Surrogate-model predictions

When F on N's site next to Ta on Ga's site in wurtzite GaN (P63mc) is calculated with ML-estimated HSE06 hybrid DFT (remark: shallow levels aren't counted), the transition level above valence band (+2/+1) is 2.43 eV.

We ran ML-predicted HSE06 hybrid DFT on a phosphorus–titanium defect pair (P(In)–Ti(In)) in bixbyite In2O3 (remark: shallow levels aren't counted) and found that its transition level below conduction band (+3/+1) is 0.3 eV.

We ran ML-estimated HSE06 hybrid DFT on Co migration by the interstitial mechanism in SiGe (F-43m) (ordered zinc-blende, charge 0) and found that its migration barrier is 0.38 eV.

We ran ML-predicted HSE06 hybrid DFT on an indium–tellurium defect pair (In(Hf)–Te(O)) in monoclinic HfO2 and found that its binding energy (positive if they attract) (In_Hf(-1) + Te_O(0) → In_Hf–Te_O(-1)) is 0.69 eV.

When Co migration by the interstitial mechanism in LaAlO3 (R-3c) (rhombohedral, charge 0) is calculated with estimated r2SCAN meta-GGA, the migration barrier is 0.84 eV.

We ran ML-predicted HSE06 hybrid DFT on an yttrium–carbon defect pair (Y(La)–C(i)) in hexagonal La2O3 (remark: shallow levels aren't counted) and found that its transition level above valence band (+2/0) is 3.04 eV.

When a sulfur–carbon defect pair (S(O)–C(i)) in MgO is calculated with estimated HSE06 hybrid DFT, the binding energy (positive if they attract) (S_O(0) + C_i(0) → S_O–C_i(0)) is 0.44 eV.

We ran ML-r2SCAN meta-GGA on Ni migration by the interstitial mechanism in ZrO2 (P42/nmc) (tetragonal, charge 0) and found that its migration barrier is 1.31 eV.